Wherever a method is named below, the value is a machine-learned estimate of what it would give, not a calculation or measurement. Some random noise has been added.

Surrogate HSE06 trap binding energy (last interstitial only, all species neutral, positive if trapped) for an extra Sc atom between lattice sites added to a monovacancy with three B substituted in its first shell in silicon: about 4.36 eV.
With the surrogate HSE06 functional, the pairwise binding energy for substitutional W on the Ge site and a single Mn interstitial side by side in SiGe (F-43m) (remark: all defects neutral) works out to about 1.97 eV.
For one Al atom in an interstitial position paired with Na at an interstitial site at nearest-neighbour distance in SiGe (remark: all defects neutral), surrogate HSE06 gives the binding energy as 0.9 eV.
Result for an extra Li atom between lattice sites trapped by a cluster of two Te substituted next to a vacancy in silicon, surrogate HSE06 level, interstitial trapping energy (energy before capture minus energy after, neutral charge states throughout): 1.3 eV.
